Estimates, from a fitted model

For each compound: ML-estimated formation enthalpy [eV/at.]; ML-estimated thermal conductivity k [W m⁻¹ K⁻¹]
NaLiO3 | -1.20, 2.3
Sr2Al [Fddd, no. 70] | -0.16, 1.1
Eu3RbS5 | -2.07, 1.6
EuMnNi3 [Pnma, no. 62] | -0.21, 15
Bi8S9 | -0.31, 0.9
Sr3MnCoO6 [R-3c, no. 167] | -2.55, 1.6
Zn2GeBr6 | -0.93, 0.78
Er4Si3O12 | -3.66, 4.1
Mg3H8 | -0.14, 11
Bi2Se2.87Te0.13 | -0.28, 0.9
MoP2Au2NCl14 | -0.69, 0.9
Ca4VCo4AsO14 | -2.28, 2.2
Al13Cu2Ir3 | -0.52, 24
SrCa3Br8 | -2.36, 1.0
Gd0.98Y0.02CoO2.968 | -2.60, 5.0
Rb3BiCl6 | -1.74, 0.47
Pd3Sb2 | -0.52, 15
Li6Ce3CrN8 | -1.06, 3.9
Hf5Si3 | -0.85, 18
CaBRu | -0.37, 12
Nd4Zr4Te6ZnO27 | -2.58, 1.4
Ag8Se6Si | -0.23, 0.25
SrMnSi2O6 | -3.07, 2.9
MnS0.5O1.5 | -1.73, 2.7
NaP2 | -0.40, 2.0
YGe2 | -0.66, 14
CeTe5 | -0.75, 8
Ge2Ga3 | -0.03, 16
EuCo13 | -0.02, 29
HReSe4 [Pnma, no. 62] | -0.20, 2.3
Co12Pt | -0.03, 67
CaSr(SnO3)2 [R-3, no. 148] | -2.57, 3.9